Estimated by a model fitted to DFT

According to ML-HSE06, substitutional Zn on the Ge site paired with W at a site normally held by Ge at nearest-neighbour distance in rutile GeO2 (remark: shallow levels aren't counted) has a 0/-1 thermodynamic level (from VBM) of 3.49 eV.